Surrogate-model predictions

Q: What does ML-HSE give for Ag on Si's site next to Sn on Si's site in beta-Si3N4 [P63/m]?
A: The binding energy of the complex (Fermi energy at the valence band edge, > 0 is attractive) is 0.13 eV.

Q: What does ML-predicted HSE give for a pair made of a Cl substitutional and a Sn substitutional in cubic diamond (C)?
A: The binding energy of the complex (Fermi energy at the conduction band edge, > 0 is attractive) is 2.97 eV.

Q: What does estimated HSE give for a pair made of a Cu-on-Sr substitution and a Cu-on-Ti substitution in tetragonal SrTiO3 [#140]?
A: The binding energy of the complex (Fermi level at the host's own trapped hole's level, > 0 is attractive) is 0.63 eV.

Q: What does surrogate HSE give for P on Si's site next to interstitial K in diamond cubic Si [Fd-3m]?
A: The binding energy of the complex (P_Si[+] + K_i[+] -> (P_Si–K_i)[2+], > 0 is attractive) is -0.44 eV.

Task: estimate the estimated HSE result for As on F's site next to Ge on Ca's site in CaF2 [Fm-3m].
Answer: binding energy of the complex (neutral defects, > 0 is attractive) 3.77 eV

Q: What does ML-predicted HSE give for Hf on Ga's site next to Mn on Ga's site in wurtzite GaN [P63mc]?
A: The binding energy of the complex (Hf_Ga[+] + Mn_Ga[-] -> (Hf_Ga–Mn_Ga)[0], > 0 is attractive) is 0.62 eV.

Q: What does surrogate HSE give for Be on Al's site next to interstitial Na in wurtzite AlN [P63mc]?
A: The binding energy of the complex (Fermi energy at mid-gap, > 0 is attractive) is 1.12 eV.

Q: What does ML-predicted HSE give for a pair made of a Hf vacancy and an O self-interstitial in m-HfO2?
A: The binding energy of the complex (V_Hf[0] + O_i[+] -> (V_Hf–O_i)[+], > 0 is attractive) is 2.09 eV.

Task: estimate the ML-estimated HSE result for a pair made of a Fe-on-Al substitution and a Ti-on-Al substitution in corundum (Al2O3).
Answer: binding energy of the complex (neutral defects, > 0 is attractive) 0.62 eV

Task: estimate the ML-HSE result for a pair made of a Mn substitutional and interstitial Mn in diamond-cubic Ge [#227].
Answer: binding energy of the complex (neutral defects, > 0 is attractive) 1.43 eV

Q: What does ML-HSE give for a pair made of an Al-on-Hf substitution and interstitial Li in HfZrO4 [#7] (ordered alloy)?
A: The binding energy of the complex (Fermi level at the host's own trapped hole's level, > 0 is attractive) is 0.43 eV.

Task: estimate the ML-HSE result for a pair made of a K-on-Si substitution and interstitial Be in 3C-SiC.
Answer: binding energy of the complex (neutral defects, > 0 is attractive) 5.31 eV

Task: estimate the estimated HSE result for a pair made of a Ta-on-Zn substitution and interstitial Cr in wurtzite ZnO.
Answer: binding energy of the complex (Ta_Zn[+] + Cr_i[+] -> (Ta_Zn–Cr_i)[2+], > 0 is attractive) 0.32 eV

Q: What does ML-estimated HSE give for a pair made of an I-on-As substitution and a Ga vacancy in cubic GaAs?
A: The binding energy of the complex (neutral defects, > 0 is attractive) is 3.9 eV.

Task: estimate the surrogate HSE result for a pair made of an Al-on-In substitution and a S-on-P substitution in ZB InP.
Answer: binding energy of the complex (Al_In[0] + S_P[+] -> (Al_In–S_P)[+], > 0 is attractive) -0.06 eV

Q: What does ML-predicted HSE give for Mn on Sn's site next to interstitial F in rutile SnO2 [P42/mnm]?
A: The binding energy of the complex (Mn_Sn[+] + F_i[0] -> (Mn_Sn–F_i)[+], > 0 is attractive) is 0.7 eV.